ML-DFT-r2SCAN predicts that Na2SiO3 (Pnma) has an ε∞ of 2.4.
ML-DFT-HSE06 predicts that ZnCd2Te2Se (Cmc2_1) has an ε∞ of 6.8.
ML-DFT-HSE06 predicts that V2Ta2SrO11 (Cc) has an ε∞ of 3.9.
ML-DFT-r2SCAN predicts that Sr6GeO8 (Fm-3m) has a r2SCAN electronic dielectric constant of 3.4.
ML-DFT-r2SCAN gives La3BiO6 (Cmcm) an ε∞ of 4.4.
ML-DFT-r2SCAN gives Mg4KAs2P (P4/mmm) a r2SCAN electronic dielectric constant of 6.5.
ML-DFT-HSE06 gives Al3ScN4 (P3m1) an ε∞ of 4.7.
ML-DFT-r2SCAN predicts that CdZrAs2O8 (C2/m) has an ε∞ of 3.4.
ML-DFT-r2SCAN predicts that Ti2Ga2O7 (P2_1/c) has an ε∞ of 3.9.
ML-r²SCAN and r²SCAN+rVV10 predicts that Na6Li6MgO7 (R-3) has an ε∞ of 2.7.
ML-DFT-r2SCAN predicts that Ag5Na5PCl7 (Cm) has an ε∞ of 4.0.
ML-DFT-HSE06 gives PbS2 (I4/mcm) an ε∞ of 11.
ML-DFT-r2SCAN predicts that CsTl2VSe4 (I-42m) has a r2SCAN electronic dielectric constant of 6.7.
ML-DFT-HSE06 predicts that Cs3P2Cl9 (P-3m1) has an ε∞ of 3.6.
ML-DFT-r2SCAN gives W2PbSrO8 (I-4) an ε∞ of 4.0.
ML-DFT-r2SCAN predicts that InTlGdF8 (R3m) has an ε∞ of 2.5.